Approximate values from a learned model for real and hypothetical materials (not calculations).

Within ML-HSE06 hybrid DFT, the cerium oxide Ce₂O₅ (space group No. 63) is found to have an estimated bandgap energy of 1.76 eV.